crystal, symmetry, functional, magnetization [T]
Ca3CoRhO6, C2/c, ML-r2SCAN+U, 0.220
TlCr2Br6, "C2/c, no. 15", ML-r²SCAN, 0.312
Zr3Co3Ir, Fd-3m, ML-r²SCAN, 0.253
Mg2MnSc2Ni3O2(PO4)4(OH)F, P1, ML-r2SCAN+U, 0.055
GeNb3Cr8, "P3m1, no. 156", ML-r²SCAN, 0.036
BaGdSi4N7, "P6_3mc, no. 186", ML-r²SCAN, 0.506
La2MnIrN4, "C2/c, no. 15", ML-r²SCAN, 0.004
CrCo2Pd6, "C2/m, no. 12", ML-r²SCAN, 0.227